A fitted model's guesses for real and hypothetical materials (not first-principles results)

We ran ML-r2SCAN+rVV10 on tantalum hemicarbide (011̄1) with a platinum (001) overlayer (remark: this method failed a lab check) and found that its ideal work of separation (W_sep) is 5.07 J m⁻².
When Y2SnTe (P4/mmm) is calculated with ML-r2SCAN+rVV10, the formation enthalpy is -1.26 eV atom⁻¹.
When monolayer ZrS2 on RuAl(110) is calculated with ML-r2SCAN+rVV10 with HSE06 band edges (remark: this method failed a lab check), the electron Schottky barrier is 0.57 eV.
When the (010) surface of RuB2 (Pnma) is calculated with ML-RPBE, the RPBE-calculated adsorption energy E_ads for OH is -0.69 eV.
When cubic Mg₁₁Ti₄O₁₆ (#198) is calculated with ML-r2SCAN+U+rVV10, the shear modulus is 103 GPa.
When a NiAs-type rhodium monotelluride (101̄0)/tetragonal zinc fluoride (100) Schottky contact is calculated with ML-r2SCAN+rVV10 with HSE06 band edges (remark: this method failed a lab check), the electron Schottky barrier is 1.50 eV.
When trigonal Sr₃Cu₂ (#143) is calculated with ML-r2SCAN+rVV10, the formation enthalpy is 0.01 eV atom⁻¹.
We ran ML-r2SCAN+rVV10 on monoclinic Y₂MoO₆ (010) on monoclinic bismuth niobate (010) (remark: this method failed a lab check) and found that its separation work is 1.86 J m⁻².